Output of a DFT surrogate for possibly hypothetical materials (not calculations):

When the Lu4O4(BO3)Br (10-2) surface (space group P2_1/c) is calculated with ML-r2SCAN meta-GGA, the ionization energy is 6.21 eV.
When the MgAl2C2 (2-1-11) surface (space group P3_112) is calculated with ML-r2SCAN meta-GGA, the ionization energy is 4.05 eV.
When the (001) surface of C2H5CdN3O5S (space group P-1) is calculated with ML-r2SCAN+rVV10, the ionization energy is 7.00 eV.
When the (010) surface of Rb2LiMnF5 (space group Ima2) is calculated with ML-r2SCAN+U, the ionization energy is 4.37 eV.
We ran ML-r2SCAN+rVV10 on the (0001) surface of KIrS2 (space group R-3m) and found that its ionization energy is 1.38 eV.
When the Sr9WO6F12 (010) surface (space group Immm) is calculated with ML-r2SCAN+rVV10, the ionization energy is 4.84 eV.
We ran ML-r2SCAN+rVV10 on the NH4Ti3S6·NH3 (001) surface (space group P-1) and found that its ionization energy is 4.51 eV.
We ran ML-r2SCAN+rVV10 on the (0001) surface of CsYSe2 (space group R-3m) and found that its ionization energy is 1.74 eV.
We ran ML-DFT (PBEsol) on the (101) surface of RbTeOF5 (space group P1) and found that its ionization energy is 7.95 eV.
When the (100) surface of RbCl (space group Fm-3m) is calculated with ML-r2SCAN meta-GGA, the ionization energy is 6.42 eV.
When the Mn4Sb2O9 (011) surface (space group P-1) is calculated with ML-r2SCAN+U, the ionization energy is 5.11 eV.
We ran ML-r2SCAN+rVV10 on the LiTlSe2 (110) surface (space group I-42d) and found that its ionization energy is 6.00 eV.
When the (100) surface of CaSnO2S (space group P4mm) is calculated with ML-r2SCAN meta-GGA, the ionization energy is 6.02 eV.
When the TlSn2Cl5 (010) surface (space group P2_1/c) is calculated with ML-r2SCAN+rVV10, the ionization energy is 6.60 eV.
We ran ML-r2SCAN meta-GGA on the MgBeTe2 (2-1-16) surface (space group P3) and found that its ionization energy is 5.76 eV.
When the K3TlF6 (100) surface (space group P2_1/c) is calculated with ML-r2SCAN meta-GGA, the ionization energy is 7.03 eV.